crystal & space group & theory & remark & κ$_{L}$,min [W/m-K] \\
\hline
AgCr$_{2}$Li$_{3}$Sr$_{2}$F$_{16}$ & Imm2, orthorhombic & ML-r²SCAN+U & - & 0.99 \\
Pb$_{2}$SrO$_{4}$ & Pbcm, orthorhombic & ML-r²SCAN+U & - & 0.681 \\
In$_{2}$Pt$_{9}$Nb & P4/mmm, tetragonal & ML-r2SCAN meta-GGA & probably metallic, and in good metals electrons carry most of the heat & 0.757 \\
Si2Te & P-1 & ML-r²SCAN+rVV10 & - & 0.512 \\